# Properties predicted by machine learning (not calculations)

thallium indium diselenide (100)/tin dioxide (100) stack, lattice match 2 by ML-r²SCAN+rVV10 with HSE06 band edges -> valence offset (film less substrate) 2.80 eV